Learned estimates of DFT results for real and hypothetical materials (not calculations).

According to ML-PBEsol+U, CaSc4Al6O16 (C2/m) has a static dielectric constant of 12.0. At the ML-DFT (r2SCAN) level, a-Mo55W25Y20 (at.%) (remark: a learned potential made the glass; the modulus is about 15% above a fully relaxed glass's) shows a modulus of elasticity in tension of 107 GPa. According to ML-DD-r2SCANH with spin-orbit coupling, trigonal Mn2O7 (permanganic anhydride) (P3m1, #156) has an estimated energy gap of 2.90 eV. According to ML-r2SCAN+D4, monoclinic AlGaTe3 (C2/m, #12) has a bulk modulus B0 of 24.8 GPa.